Approximate values: calculated results with some random noise added.

With approximate DFT-HSE06, the metastable (0/−1) CTL below the CBM for a fluorine-on-oxygen substitution paired with a fluorine-on-oxygen substitution (F_O–F_O) in monoclinic ordered Hf0.5Zr0.5O2 (Pc, long-range-ordered alloy) is -0.04 eV.
When two-layer ZrTeSe (remark: this method failed a lab check: work of separation) is treated with approximate r2SCAN+rVV10, the interfacial work of separation is about 0.4 J/m2.
For the tin–vacancy pair moving on the gallium sublattice in zinc-blende gallium antimonide (doubly negative), the 3D migration barrier at the approximate DFT-r2SCAN level of theory is 1.81 eV.
Approximate HSE06 + spin-orbit coupling puts the change in electron Schottky barrier height for the P_Si defect at film site 3 of Si/a-Y0.33Si0.67 interface sample 4 (coordination environment: 3 Y, 3 Si) at about 0.1 eV.
The approximate dielectric-dependent hybrid + spin-orbit coupling value of the hole barrier from the first layer into the second layer for the junction between AgTaO3 and SrGeO3, strained to SrTiO3 (001) is 0.5 eV.
For O on N's site next to Si on N's site in β-Si3N4 (P63/m) (remark: some electrons of O_N–Si_N(-4) may be the host's own; O_N–Si_N(-4) may not be converged), the (−2/−4) CTL above the VBM expected from approximate DFT-r2SCAN is 4.23 eV.
With exchange and correlation described by approximate DFT-r2SCAN, the dopant energy at the interface relative to that in bulk GaN for the In0.25Ga0.75N/GaN(0001) heterojunction with an interfacial O_N defect (0.95×10¹⁴ atoms/cm²) is -0.4 eV.
The approximate DFT-HSE06 result for the pairing energy (neutral pair from neutral constituents, energy cost of separating the pair) of a phosphorus-on-carbon substitution paired with a fluorine-on-carbon substitution (P_C–F_C) in 4H-silicon carbide is 1.80 eV.
Approximate DFT-HSE06 puts the pairing energy (EF at midgap, energy cost of separating the pair) for an interstitial hydrogen atom paired with a vacancy on the germanium sublattice (H_i–V_Ge) in zinc-blende Si0.5Ge0.5 (long-range-ordered alloy) (remark: v_Ge–H_i(-1) can rearrange into a lower defect; v_Ge(-1) can rearrange into a lower defect) at about 2.1 eV.
For antisite silicon on the carbon sublattice paired with an aluminum-on-silicon substitution (Si_C–Al_Si) in 4H-silicon carbide (P6_3mc), approximate DFT-r2SCAN gives the (0/−1) CTL above the VBM as about 1.29 eV.
For bromine diffusing interstitially in rutile germanium dioxide (singly positive), the migration barrier along [0 0 1] expected from approximate DFT-r2SCAN is 0.74 eV.
When Ba in Au at 550 K is treated with approximate DFT-r2SCAN, the intergranular segregation free energy is about -1.73 eV.
